Estimates, from a fitted model

Columns: ML-estimated modulus of elasticity [GPa]; ML-estimated volume modulus [GPa]; ML-estimated linear thermal expansion coefficient [10⁻⁶/K]
ScAsO4 196, 170, 6.1
Cl₁₂Er₇F₂O 48.8, 41, 22
Gd2Yb2Lu2Si6O21 180, 150, 3.5
O₁.₉₉Cu₂Sn₁.₀₁ 58, 52, 12
V0.4Cr0.6 215, 200, 8
ZrMn0.82Si0.18Ce2 56, 48, 11
Ti₀.₈₈V₀.₁₂C 465, 250, 8
Hf0.9Nb0.1B2 533, 260, 6.1
Re₀.₁₉Rh₀.₈₁ (#225) 413, 290, 7.5
Mn₀.₆₃Hf₀.₃₇B₂ 430, 240, 8
Tm₀.₁Zr₀.₉ 97, 80, 7.5